Machine-learning estimates, not calculations

Compound & Method & Remark & Interfacial work of separation [J/m²] \\
\hline
interface between Tl (0001) and MoSi-terminated Mo$_{3}$Si (001) & ML-predicted r2SCAN+rVV10 & this method has passed no lab check, and failed one on pairs that react & 1.64 \\
hexagonal MoTe$_{2}$ (0001) on SiC (100) (F$\bar{4}$3m) & ML-predicted r2SCAN+rVV10 & - & 1.35 \\
orthorhombic Ti$_{9}$Se$_{2}$ (010) on cubic RuSi (110) & ML-predicted r2SCAN+rVV10 & this method failed a lab check: work of separation & 3.01 \\
TiO$_{2}$ (110) (P4$_{2}$/mnm) on cubic MgSe$_{2}$ (110) & ML-predicted r2SCAN+rVV10 & - & 1.2 \\
cubic SrHg (110) on cubic Si (100) & ML-predicted r2SCAN+rVV10 & this method failed a lab check: work of separation & 2.16 \\
tetragonal Nb$_{5}$Se$_{4}$ (100) on rhombohedral GeTe (11$\bar{2}$0) & ML-predicted r2SCAN+rVV10 & this method failed a lab check: work of separation & 0.27 \\
cubic Sc$_{2}$O$_{3}$ (110) on rhombohedral CsICl$_{2}$ (01$\bar{1}$2) & ML-predicted r2SCAN+rVV10 & - & 0.37 \\
tetragonal HfSiS (001) on monoclinic Nb$_{2}$Se (001) & ML-predicted r2SCAN+rVV10 & - & 0.8 \\
Pm-3n Nb3Sn(100) on R-3m Bi2GeTe4(0001) & ML-predicted r2SCAN+rVV10 & this method failed a lab check: work of separation & 2.06 \\
cubic Pd$_{3}$Sn (111) on monoclinic Nb$_{2}$O$_{5}$ (100) & ML-predicted r2SCAN+rVV10 & this method failed a lab check: work of separation & 0.93 \\
Fm-3m Cu(100) on Immm Rb2PtS2(011) & ML-predicted r2SCAN+rVV10 & this method failed a lab check: work of separation & 0.76 \\
P6/mmm TaB2(10-11) on Pm-3m Ti3AlC(110) & ML-predicted r2SCAN+rVV10 & - & 4.46 \\
cubic MgPd (110) on zircon-type HfSiO$_{4}$ (101) & ML-predicted r2SCAN+rVV10 & this method failed a lab check: work of separation & 1.73 \\
marcasite-type NiSb$_{2}$ (101) on tetragonal TiAlN$_{2}$ (001) [rock salt (100)] & ML-predicted r2SCAN+rVV10 & - & 1.53 \\
α-Ta (110) on tetragonal GeO$_{2}$ (100) & ML-predicted r2SCAN+rVV10 & this method failed a lab check: work of separation & 4.05 \\
Im-3m Nb(110) on I4/mcm Ir3Si(001) & ML-predicted r2SCAN+rVV10 & - & 6.01 \\
body-centered cubic V (110) on β-BiF$_{3}$ (101) & ML-predicted r2SCAN+rVV10 & this method failed a lab check: work of separation & 3.28 \\
hexagonal Nb$_{3}$S$_{4}$ (10$\bar{1}$0) on orthorhombic CuSbS$_{2}$ (001) & ML-predicted r2SCAN+rVV10 & this method failed a lab check: work of separation & 1.23 \\
orthorhombic FeB (001) on cubic HoTl (110) & ML-predicted r2SCAN+rVV10 & - & 3.01 \\
La(111) on NbO(110) (niobium monoxide structure) & ML-predicted r2SCAN+rVV10 & this method has passed no lab check, and failed one on pairs that react & 3 \\
P63/mmc Ti(10-11) on Pnnm CrB4(001) & ML-predicted r2SCAN+rVV10 & - & 5.46 \\
orthorhombic Cu$_{2}$GeTe$_{3}$ (121) on monoclinic SrGa$_{4}$O$_{7}$ (100) & ML-predicted r2SCAN+rVV10 & this method failed a lab check: work of separation & 1.02 \\
orthorhombic Ba$_{2}$PdF$_{6}$ (100) on tetragonal FeGa$_{3}$ (001) & ML-predicted r2SCAN+rVV10 & - & 0.94 \\
CsCl-type TiRe (111) on hexagonal MgTe (10$\bar{1}$0) & ML-predicted r2SCAN+rVV10 & this method failed a lab check: work of separation & 2.04 \\